A fitted model's guesses for known or invented materials

Calculations on the SrGeO3/LaAlxLu1−xO3 (x = 0.75) heterojunction (substrate: K0.5Ag0.5Ta0.5Nb0.5O3(001)) with an ML model of a dielectric-dependent hybrid + SOC (remark: this method failed a lab check) yield a conduction band step from the first layer to the second layer of 3.8 eV.
With an ML model of a dielectric-dependent hybrid + SOC, we obtain for SrZr0.25Ti0.75O3/AgNbO3 on BaTiO3(001) (remark: this method failed a lab check) a conduction band step from the first layer to the second layer of -0.7 eV.
With an ML model of a dielectric-dependent hybrid + SOC, we obtain for the SrHfxTi1−xO3 (x = 0.5)/KNbxSb1−xO3 (x = 0.5) heterojunction (substrate: Sr0.5Pb0.5TiO3(001)) (remark: this method failed a lab check) a conduction band step from the first layer to the second layer of -0.3 eV.
Calculations on the β-(AlxGa1−x)2O3 (x = 0.75)/β-AlGaO3 heterojunction (substrate: β-Al0.75Ga1.25O3(−201)) with an ML model of a dielectric-dependent hybrid + SOC (remark: this method failed a lab check) yield a conduction band step from the first layer to the second layer of -0.4 eV.
Calculations on the KTaO3/Ba0.5Ca0.5Hf0.25Ti0.75O3 heterojunction (substrate: SrSn0.75Ti0.25O3(001)) with an ML model of a dielectric-dependent hybrid + SOC (remark: this method failed a lab check) yield a conduction band step from the first layer to the second layer of 0.0 eV.
With an ML model of a dielectric-dependent hybrid + SOC, we obtain for the SrSnxTi1−xO3 (x = 0.25)/BiAlxSc1−xO3 (x = 0.5) heterojunction (substrate: Ba0.5Sr0.5TiO3(001)) (remark: this method failed a lab check) a conduction band step from the first layer to the second layer of 0.3 eV.
Calculations on the LaxBi1−xScO3 (x = 0.5)/NaTaxSb1−xO3 (x = 0.25) heterojunction (substrate: PbZr0.25Sn0.75O3(001)) with an ML model of a dielectric-dependent hybrid + SOC (remark: this method failed a lab check) yield a conduction band step from the first layer to the second layer of -1.7 eV.
With an ML model of a dielectric-dependent hybrid + SOC, we obtain for YLuO3/Sr0.5Pb0.5Hf0.75Sn0.25O3 on NdScO3(001) (remark: this method failed a lab check) a conduction band step from the first layer to the second layer of -2.1 eV.
Calculations on the BiScO3/SrHfxTi1−xO3 (x = 0.25) heterojunction (substrate: NaNbO3(001)) with an ML model of a dielectric-dependent hybrid + SOC (remark: this method failed a lab check) yield a conduction band step from the first layer to the second layer of -0.8 eV.
With an ML model of a dielectric-dependent hybrid + SOC, we obtain for the KTaxSb1−xO3 (x = 0.75)/LaGaxSc1−xO3 (x = 0.75) heterojunction (substrate: BaSn0.5Ti0.5O3(001)) (remark: this method failed a lab check) a conduction band step from the first layer to the second layer of 2.5 eV.
With an ML model of a dielectric-dependent hybrid + SOC, we obtain for the β-AlGaO3/β-AlxIn1−xGaO3 (x = 0.5) heterojunction (substrate: β-In0.25Ga1.75O3(−201)) (remark: this method failed a lab check) a conduction band step from the first layer to the second layer of -0.6 eV.
Calculations on the BaSnxTi1−xO3 (x = 0.5)/BaSnO3 heterojunction (substrate: BaZrO3(001)) with an ML model of a dielectric-dependent hybrid + SOC (remark: this method failed a lab check) yield a conduction band step from the first layer to the second layer of -1.8 eV.
Calculations on the β-Ga2O3/β-(AlxGa1−x)2O3 (x = 0.125) heterojunction (substrate: β-Al0.5Ga1.5O3(001)) with an ML model of a dielectric-dependent hybrid + SOC (remark: this method failed a lab check) yield a conduction band step from the first layer to the second layer of 0.2 eV.
Calculations on the SrZrO3/PbGeO3 heterojunction (substrate: Sr0.5Ca0.5TiO3(001)) with an ML model of a dielectric-dependent hybrid + SOC (remark: this method failed a lab check) yield a conduction band step from the first layer to the second layer of -3.6 eV.
With an ML model of a dielectric-dependent hybrid + SOC, we obtain for the SrHfO3/SrxPb1−xHfO3 (x = 0.5) heterojunction (substrate: LaInO3(001)) (remark: this method failed a lab check) a conduction band step from the first layer to the second layer of -0.8 eV.
With an ML model of a dielectric-dependent hybrid + SOC, we obtain for PbZrO3/Ca0.5Pb0.5HfO3 on CaTiO3(001) (remark: this method failed a lab check) a conduction band step from the first layer to the second layer of 1.4 eV.
Calculations on the BaTiO3/LaScO3 heterojunction (substrate: SrTiO3(001)) with an ML model of a dielectric-dependent hybrid + SOC (remark: this method failed a lab check) yield a conduction band step from the first layer to the second layer of 2.8 eV.
With an ML model of a dielectric-dependent hybrid + SOC, we obtain for the LaLuO3/BaZrxSn1−xO3 (x = 0.75) heterojunction (substrate: KNbO3(001)) (remark: this method failed a lab check) a conduction band step from the first layer to the second layer of -1.8 eV.
Calculations on the BiScO3/LaAlO3 heterojunction (substrate: CaHfO3(001)) with an ML model of a dielectric-dependent hybrid + SOC (remark: this method failed a lab check) yield a conduction band step from the first layer to the second layer of 1.0 eV.
With an ML model of a dielectric-dependent hybrid + SOC, we obtain for the KTaxNb1−xO3 (x = 0.75)/PbTiO3 heterojunction (substrate: PbZr0.5Ti0.5O3(001)) (remark: this method failed a lab check) a conduction band step from the first layer to the second layer of 0.0 eV.
Calculations on KTaO3/Ba0.5Sr0.5Hf0.25Ti0.75O3 on YInO3(001) with an ML model of a dielectric-dependent hybrid + SOC (remark: this method failed a lab check) yield a conduction band step from the first layer to the second layer of 0.0 eV.
With an ML model of a dielectric-dependent hybrid + SOC, we obtain for the β-Al0.75In0.5Ga0.75O3/β-AlInxGa1−xO3 (x = 0.5) heterojunction (substrate: β-Al0.75In0.5Ga0.75O3(−201)) (remark: this method failed a lab check) a conduction band step from the first layer to the second layer of 0.1 eV.
Calculations on K0.5Na0.5TaO3/LaGa0.5In0.5O3 on SrZr0.5Hf0.5O3(001) with an ML model of a dielectric-dependent hybrid + SOC (remark: this method failed a lab check) yield a conduction band step from the first layer to the second layer of 1.4 eV.
With an ML model of a dielectric-dependent hybrid + SOC, we obtain for the NaTaO3/SrSnO3 heterojunction (substrate: SrGeO3(001)) (remark: this method failed a lab check) a conduction band step from the first layer to the second layer of 0.1 eV.